formula; symmetry; system; method; remark; result
MoBa₂F₈(111̄) slab; C2/m, monoclinic; from the bulk band edges; ML-r2SCAN+U+rVV10; -; VBM depth below vacuum 6.38 eV
FeWVNb; F4̄3m, cubic; -; ML-DFT-r2SCAN; -; formation energy per atom 0.06 eV atom⁻¹
MoHf₁₅O₉N₁₆; P1, triclinic; -; ML-DFT-r2SCAN; -; rigidity modulus 101 GPa
Zr₆BaO₁₃; P1̄, triclinic; -; ML-DFT-r2SCAN; -; average electron effective mass 3.9 m_0
amorphous Ge22As11S67; -; -; ML-r2SCAN+rVV10; a learned potential made the glass; Young's modulus E 13.3 GPa
ZnCs₂Si; Cmcm, orthorhombic; Rh substitutional on Si; an ML model of the study of a defect (r2SCAN, against HSE06's band edges); further charges may be stable; defect formation energy at mid-gap under the most favorable growth conditions 1.37 eV
MnKS; R3m, rhombohedral; -; ML-DD-RSH-CAM with spin-orbit coupling; -; predicted bandgap energy 2.56 eV
Al₃ZnO₅(001) slab; P1̄, triclinic; -; ML-DFT-r2SCAN; -; CO adsorption energy (r2SCAN) -0.43 eV
Sc₂O₂Po; P3̄m1, trigonal; -; ML-DFT-r2SCAN; -; formation energy per atom -2.77 eV atom⁻¹
YB₄(001)/BiAlO₃(112̄0) stack; -; -; ML-r2SCAN+rVV10 with HSE06 band edges; this method failed a lab check; n-type Schottky barrier height 0.77 eV
a-Sb–Te–Se–S (56 at.% Sb, 9 at.% Te, 23 at.% Se and 12 at.% S); -; -; ML-r2SCAN with HSE06's shift; "a learned potential made the glass; this method failed a lab check"; predicted Tauc bandgap E_g 0.59 eV
Bi₃Ag₂Y₅Li₄P(201) slab; P4̄m2, tetragonal; -; ML-r2SCAN+rVV10; -; surface energy per unit area 1.02 J/m^2
HgIn4P4Se; R3m; (11-20) surface, from the bulk band edges; ML-r2SCAN+rVV10; -; VBM depth below vacuum 5.37 eV
silver; Fm3̄m, cubic; dilute-limit Mn incorporation; ML-DFT-r2SCAN; -; solution energy referenced to the solute's elemental chemical potential 0.21 eV
W3Ta on amorphous SiO2; -; -; ML-DFT-r2SCAN; a learned potential made the glass; work per unit area to separate the interface without relaxation 2.15 J/m^2
ordered Sr₃Te₀.₅Se₁.₅; P2₁/m, monoclinic; -; ML-r2SCAN+rVV10; -; formation energy per atom -1.74 eV atom⁻¹
Hf10Ge9TeO40; C2; -; ML-DFT-r2SCAN; -; static dielectric constant 19.2
calcium magnesium oxide; P4/mmm, tetragonal; -; ML-r2SCAN+U; without LO-TO splitting; highest Γ-point phonon frequency 473 cm-1
V₆Ta₆HfSi₂B₁₂; P4mm, tetragonal; -; ML-r2SCAN+rVV10; -; predicted bandgap energy 0.00 eV
Zn₆AsO₁₆P₃; P1, triclinic; -; ML-DFT-r2SCAN; -; predicted bandgap energy 3.69 eV
Ni₂ScBa₃O₉; P3̄m1, trigonal; -; ML-DFT-r2SCAN; -; predicted bandgap energy 0.00 eV
RaPbB₂O₆; R3̄, rhombohedral; -; ML-r2SCAN and HSE06; -; static dielectric constant 11.4
Cd(0001) coating on HfO₂(110) (polar orthorhombic hafnia structure); -; -; ML-r2SCAN+rVV10 with HSE06 band edges; -; n-type Schottky barrier height 2.49 eV
Cs₂SiAs₂(010) slab; Ibam, orthorhombic; -; an ML model of the study of adsorption in HSE06 (starting from r2SCAN's structures); -; HSE06 adsorption energy of CO -0.16 eV